Estimates, from a fitted model

Table. ML-estimated volume per atom [Å^3].
Na2HfF6 is 13.3
Ba2Mg2MnHS9 (space group P21/m) is 23
Zr6BeH8S2N10 is 11.1
Cs3Ir7 is 25
CaCo12B6 (space group R-3m) is 10.0
MgZr2Rh2O8 is 11.2
K4BeP1.97As0.03 is 32
Er3Si3B3Te2Se12 is 24
Ca7TiB8O21 is 11.5
Li5SiAs3 is 17.5
CsTm2Tl3Se5 is 30
NaSr3SiSbO8 is 13.5
InSiCu2Se4 is 23
Al1.8V0.2ZrO5 is 10.2
S0.75O0.25 (space group Pnnm) is 23
K6OI4 is 37
BaTlPS4 is 27
HGa3Br2 (space group P2/c) is 24
C5.7Ir0.3H3SSe2 is 15.3
SrNaSi3N3O3 is 12.4
Cs3Nb1.2Ta0.8AsSe11 (space group Cc) is 31
Cs2Li4ZnP4O14 is 13.9
In0.04Ga0.96As is 23
Cu3In4Pb2O11 is 12.7